Surrogate-model predictions

When Fd-3m ZrW2(110) on Pm-3n Nb3Pt(110) is calculated with ML-estimated r2SCAN+rVV10, the separation work is 6.26 J/m2.

When the HoHg(100) (Pm-3m)/LaTe(100) (Fm-3m) interface is calculated with ML-estimated r2SCAN+rVV10, the separation work is 1.48 J/m2.

We ran ML-estimated r2SCAN+rVV10 on R-3m SmSI(0001) on P-3m1 MgBe2N2(0001) and found that its separation work is 0.23 J/m2.

When the FeAl6(100) (Cmcm)/PdCu3(110) (Pm-3m) interface is calculated with ML-estimated r2SCAN+rVV10, the separation work is 3.99 J/m2.

When the CuSe2(010) (Pnnm)/Pd7Se4(010) (P2_12_12) interface is calculated with ML-estimated r2SCAN+rVV10, the separation work is 1.29 J/m2.

We ran ML-estimated r2SCAN+rVV10 on the In(110) (I4/mmm)/SiSe2(010) (Ibam) interface (remark: this method failed a lab check: work of separation) and found that its separation work is 0.25 J/m2.

When the Hf2Ge(101) (I4/mcm)/TiSi2(010) (Fddd) interface is calculated with ML-estimated r2SCAN+rVV10, the separation work is 3.21 J/m2.

When the Fe3Si(110) (Fm-3m)/Pt2Te3(0001) (R-3m) interface is calculated with ML-estimated r2SCAN+rVV10, the separation work is 1.31 J/m2.

We ran ML-estimated r2SCAN+rVV10 on the Ni2In3(0001) (P-3m1)/La2O3(0001) (P-3m1) interface (remark: this method failed a lab check: work of separation) and found that its separation work is 0.7 J/m2.

When the Mo(110) (Im-3m)/SrTiO3(100) (Pm-3m) interface is calculated with ML-estimated r2SCAN+rVV10 (remark: this method failed a lab check: work of separation), the separation work is 2.17 J/m2.

When the AuSn(10-11) (P6_3/mmc)/CoGa3(001) (P4_2/mnm) interface is calculated with ML-estimated r2SCAN+rVV10, the separation work is 2.12 J/m2.

When the LaS(100) (Fm-3m)/KTbS2(0001) (R-3m) interface is calculated with ML-estimated r2SCAN+rVV10 (remark: this method failed a lab check: work of separation), the separation work is 0.24 J/m2.

When the TiB2(10-11) (P6/mmm)/Ti2GaN(0001) (P6_3/mmc) interface is calculated with ML-estimated r2SCAN+rVV10, the separation work is 4.76 J/m2.

When Pm-3m NbIr3(110) on Fm-3m Co2MnAl(100) is calculated with ML-estimated r2SCAN+rVV10, the separation work is 5.37 J/m2.

When the SiTe2(10-10) (P-3m1)/RuSb2(010) (Pnnm) interface is calculated with ML-estimated r2SCAN+rVV10 (remark: this method failed a lab check: work of separation), the separation work is 0.88 J/m2.

When the CaH2(001) (Pnma)/GeS(100) (Pnma) interface is calculated with ML-estimated r2SCAN+rVV10, the separation work is 0.53 J/m2.

When the Ti5Se4(100) (I4/m)/SrPd5(0001) (P6/mmm) interface is calculated with ML-estimated r2SCAN+rVV10, the separation work is 2.04 J/m2.

When the PrNbO4(22-1) (C2/c)/La3TaO7(110) (Cmcm) interface is calculated with ML-estimated r2SCAN+rVV10, the separation work is 1.68 J/m2.

We ran ML-estimated r2SCAN+rVV10 on the SrZnF4(001) (I4_1/a)/Bi2TeO5(100) (Aem2) interface and found that its separation work is 0.62 J/m2.

When the RuO2(100) (P4_2/mnm)/TlSbTe2(10-14) (R-3m) interface is calculated with ML-estimated r2SCAN+rVV10 (remark: this method failed a lab check: work of separation), the separation work is 1.02 J/m2.

When a Sb(0001)/Si2N2O(010) (sinoite type) stack is calculated with ML-estimated r2SCAN+rVV10 (remark: this method failed its lab check), the ideal work of separation (W_sep) is 0.52 J/m2.

We ran ML-estimated r2SCAN+rVV10 on the WTe2(001) (Pmn2_1)/AuI(001) (P4_2/ncm) interface (remark: this method failed a lab check: work of separation) and found that its separation work is 0.22 J/m2.

When the Sm2O2S(0001) (P-3m1)/Pd3P2S8(0001) (P-3m1) interface is calculated with ML-estimated r2SCAN+rVV10, the separation work is 0.26 J/m2.

When I4/mmm Ba2ZrS4(001) on P213 OsSi(100) is calculated with ML-estimated r2SCAN+rVV10, the separation work is 1.88 J/m2.